These notes report only estimates from a machine-learned model of what the named methods would give, not calculations or measurements. Some random noise has been added.

The interstitial detachment energy (cost of moving the added interstitial far from the cluster, all species neutral) for Mn at an interstitial site bound to a complex of one vacancy and four As on adjoining lattice sites in Ge (Fd-3m), according to ML-estimated HSE06, is 2.3 eV.
For reference, the ML-estimated HSE06 binding energy (drop in energy from two distant neutral defects to one neutral pair) for a pair of adjacent defects in germanium comprising one C atom in an interstitial position and Cr on a host lattice site is 2.46 eV.
Method: ML-estimated HSE06; property: pairing energy (isolated neutral defects minus neutral pair, positive if bound); structure: an interstitial Sc atom immediately neighbouring a vacancy left by a missing Si atom in silicon; value: 3.0 eV.
Question: For the 1NN complex of one H atom in an interstitial position with the Ru interstitial in SiGe, ordered as zinc blende (the real alloy is random), what is the binding energy (drop in energy from two distant neutral defects to one neutral pair) in ML-estimated HSE06? Answer: 1.6 eV.
ML-estimated HSE06 puts the pair binding energy for a complex of one Mn atom in an interstitial position and Li on the Si sublattice at nearest-neighbour separation in Si (remark: all defects neutral) at about 2.7 eV.
Checked the ML-estimated HSE06 pair binding energy for substitutional S on the Si site and an interstitial Ru atom in adjacent positions in the Si (Fd-3m) lattice (remark: all defects neutral) and got 0.9 eV.
Q: What is the ML-estimated HSE06 incremental interstitial binding energy for silicon containing a single Co interstitial attached to a dopant-vacancy complex of composition B4V (remark: all defects neutral)? A: about 1.9 eV.
